Surrogate-model predictions

Calculations on the F_As-W_Ga pair in zinc-blende GaAs (space group F-43m) with ML-HSE06 yield a binding energy (positive if they attract) (F_As(0) + W_Ga(+1) → F_As–W_Ga(+1)) of 1.44 eV. Calculations on Zn at an interstitial site directly beside Ge at a site normally held by Zn in zincite (ZnO) with estimated HSE06 yield a binding energy associated with Ge_Zn(0) + Zn_i(+2) → Ge_Zn–Zn_i(+2) of 0.73 eV. With ML-HSE06, we obtain for an extra Co atom between lattice sites as a nearest neighbour of the Bi-on-Si substitution in diamond cubic Si (space group Fd-3m) an energy lowering upon pairing, Bi_Si(+1) + Co_i(+1) → Bi_Si–Co_i(+2) of -0.42 eV. Calculations on Y in place of one Al atom paired with a Li_i interstitial in w-AlN with surrogate HSE06 yield a E_B (neutral) of 0.43 eV. With estimated HSE06, we obtain for the B_Zr-Cu_i complex in monoclinic ZrO2 (space group P21/c) a charge-conserving binding energy for B_Zr(-1) + Cu_i(-1) → B_Zr–Cu_i(-2) of 1.65 eV. With estimated HSE06, we obtain for interstitial Ga next to interstitial Ga in monoclinic Ga2O3 a binding energy in the neutral charge state of 0.69 eV. Calculations on the K_Hf-Co_i pair in monoclinic HfO2 with estimated HSE06 yield a pair binding energy at total charge -2 of 1.2 eV. With ML-predicted HSE06, we obtain for substitutional Ga on the C site in the first coordination shell of Bi substituting for C in C (space group Fd-3m) a pair binding energy (Bi_C(+1) + Ga_C(0) → Bi_C–Ga_C(+1)) of 1.24 eV. With ML-HSE06, we obtain for the Cu-on-Cd substitution and substitutional As on the Te site on neighbouring sites in zinc-blende CdTe (space group F-43m) a charge-neutral pair binding energy of 0.48 eV. Calculations on a nearest-neighbor pair of Re on the Si site and a B_C substitution in 4H-SiC (space group P63mc) with surrogate HSE06 yield a binding energy for all-neutral constituents of 2.38 eV. Calculations on the 1NN complex of substitutional O on the S site with one In atom in place of a host W atom in bulk 2H-WS2 with estimated HSE06 yield a fixed-charge binding energy (q = -2) of 0.35 eV. With ML-HSE06, we obtain for an As atom occupying a Ga site paired with Ca at a Ga site in hexagonal GaN a binding energy of the complex formed via As_Ga(+2) + Ca_Ga(-1) → As_Ga–Ca_Ga(+1) of 1.21 eV. With ML-estimated HSE06, we obtain for the Se-on-P substitution and the H interstitial on neighbouring sites in zinc-blende GaP a binding energy for all-neutral constituents of 2.08 eV. Calculations on the 1NN complex of Si substituting for As with Al substituting for Ga in In0.5Ga0.5As, with In and Ga in alternate (001) planes (the real alloy is mostly random) with ML-HSE06 yield an association energy for Al_Ga(0) + Si_As(-1) + h⁺ → Al_Ga–Si_As(0) of -0.06 eV. With ML-predicted HSE06, we obtain for the first-neighbour pair formed by substitutional In on the B site and C on the N sublattice in BN (space group F-43m) a binding energy (positive if they attract) (Fermi level at the conduction band's bottom) of -0.27 eV. Calculations on a complex of one C atom in an interstitial position and the S_F substitutional defect at nearest-neighbour separation in cubic CaF2 with ML-HSE06 yield an energy gain upon S_F(-1) + C_i(-1) → S_F–C_i(-2) of -0.05 eV.